the c-BN(110)/Zr5Ge3 interface was studied in ML-DFT-r2SCAN, where its interface energy per unit area equals 3.13 J/m².
the 6H-SiC(0001)/NiSi interface was studied in ML-DFT-r2SCAN, where its interface energy per unit area equals 1.95 J/m².
Within ML-DFT-r2SCAN, the ZnS(001)/Cu2As interface is found to have an interface energy per unit area of 0.64 J/m².
the BeTe(001)/Ag interface was studied in ML-DFT-r2SCAN, where its interface energy per unit area equals 0.75 J/m².
Within ML-DFT-r2SCAN, ZrOs on Ge(001) is found to have an interface energy per unit area of 0.74 J/m².
Within ML-DFT-r2SCAN, the InGaP2(110)/Mo3Ga interface is found to have an interface energy per unit area of 1.21 J/m².
the GaN(000-1)/ZrTe3 interface was studied in ML-DFT-r2SCAN, where its interface energy per unit area equals 1.10 J/m².
Within ML-DFT-r2SCAN, the N-terminated diamond(110)/TiAl2 interface is found to have an interface energy per unit area of 4.51 J/m².
Within ML-DFT-r2SCAN, the GaN(10-10)/PtTe interface is found to have an interface energy per unit area of 1.47 J/m².
the c-BN(001)/CuS2 interface was studied in ML-DFT-r2SCAN, where its interface energy per unit area equals 3.43 J/m².
Within ML-DFT-r2SCAN, the AlN(10-10)/TaRh3 interface is found to have an interface energy per unit area of 2.56 J/m².
Within ML-DFT-r2SCAN, the AlGaAs2(001)/MgEr interface is found to have an interface energy per unit area of -1.55 J/m².
Within ML-DFT-r2SCAN, the F-terminated diamond(111)/NbAl3 interface is found to have an interface energy per unit area of -4.13 J/m².
the ZnTe(110)/TaPt3 interface was studied in ML-DFT-r2SCAN, where its interface energy per unit area equals 1.18 J/m².
Er5Si3 on InGaAs2(110) was studied in ML-DFT-r2SCAN, where its interface energy per unit area equals -0.97 J/m².
Within ML-DFT-r2SCAN, the α-Ga2O3(0001)/IrSn2 interface is found to have an interface energy per unit area of 1.34 J/m².